Rough figures, taken from calculations and perturbed at random

approximate r2SCAN gives Zn migration by the interstitial mechanism in Ge (Fd-3m) (diamond-cubic, charge +2) a kinetic barrier to long-range diffusion (in all three dimensions) of 0.04 eV.
approximate r2SCAN gives Ta atom at an interstitial site, q = +5 in hafnon, HfSiO4 a diffusion barrier (along [0 0 1]) of 1.32 eV.
approximate r2SCAN predicts that Zn in interstitial configuration [+2] in GeO2 (α-quartz) has a rate-limiting migration barrier (along [0 0 1]) of 0.76 eV.
approximate r2SCAN predicts that diffusing Cu interstitials in charge state +2 in CaF2 (fluorite-type, unpaired electrons: 1) has an activation energy for migration (in all three dimensions) of 2.19 eV.
approximate r2SCAN gives N_O bound to a nearest-neighbour O vacancy, q = +1 in ZrO2 (monoclinic) a rate-limiting migration barrier (within the (1 0 0) plane) of 2.02 eV.
approximate r2SCAN predicts that Mn in interstitial configuration in the +1 charge state in GaSb (F-43m) (zinc-blende, unpaired electrons: 4) has a diffusion barrier (in all three dimensions) of 0.11 eV.
approximate HSE06 predicts that interstitial Ag carrying total charge +1 in crystalline InGaZnO4, with Ga and Zn ordered in rows has an activation energy for migration (along [0 1 0]) of 0.5 eV.
approximate DFT (r2SCAN) gives vacancy-mediated vanadium diffusion on the Ir sublattice in Ir (Fm-3m) (fcc) a migration barrier (in all three dimensions) of 2.84 eV.
approximate r2SCAN predicts that gallium migration by the interstitial mechanism in SiC (P63mc) (4H, charge +3) has an activation energy for migration (within the (0 0 1) plane) of 1.98 eV.
approximate r2SCAN predicts that the interstitial N atom [-1] in BeO (wurtzite) has a long-range migration barrier (in all three dimensions) of 1.98 eV.
approximate HSE06 predicts that the Mg interstitial carrying total charge +2 in BAs (F-43m) (zinc-blende) has an energy barrier for diffusion (excluding formation) (in all three dimensions) of 1.69 eV.
approximate r2SCAN gives the Co_Au–V_Au complex in Au (fcc) a migration enthalpy (in all three dimensions) of 0.82 eV.
approximate r2SCAN predicts that interstitial La in the +3 charge state in polar orthorhombic HfO2 (remark: In r2SCAN a form with the displaced host atom further from the guest, or the host further rearranged, lies up to 0.3 eV below the lowest compact form; The r2SCAN search in 96 sites also met a path whose top is at only about 2.9 eV) has a diffusion barrier (along [0 0 1]) of 3.29 eV.
approximate r2SCAN gives Ca interstitial in charge state +2 in Si (Fd-3m) (diamond-cubic) a hopping barrier for long-range diffusion (in all three dimensions) of 1.71 eV.
approximate r2SCAN predicts that W substituting Ta and migrating via a Ta vacancy in TaC (Fm-3m) (rock-salt) has a long-range migration barrier (in all three dimensions) of 4.76 eV.
approximate r2SCAN predicts that interstitial Ge diffusion in BN (F-43m) (zinc-blende, charge 0) has a migration barrier (in all three dimensions) of 6.16 eV.
approximate r2SCAN gives mobile interstitial N with charge +3 in Hf0.5Zr0.5O2 in hafnia's polar orthorhombic form, with Hf and Zr in alternate (001) planes an activation energy for migration (along [1 -1 0]) of 1.2 eV.